Estimates from a network trained on simulations for materials that may not exist

With ML-r2SCAN+rVV10, we obtain for cubic SrS (100)/cubic CoCr2O4 (100) (remark: this method failed a lab check) a separation work of 1.33 J m⁻².

With ML-r2SCAN+rVV10, we obtain for marcasite-type NiSb2 (010)/B2 HoHg (110), lattice match 2 (remark: this method failed a lab check) a separation work of 1.93 J m⁻².

Calculations on orthorhombic MoP2 (021)/tetragonal Cu2ZnSiTe4 (001) with ML-r2SCAN+rVV10 (remark: this method failed a lab check) yield a separation work of 0.81 J m⁻².

With ML-r2SCAN+rVV10, we obtain for cubic PrH2 (110)/rhombohedral Te4O9 (0001) (remark: this method failed a lab check) a separation work of 2.50 J m⁻².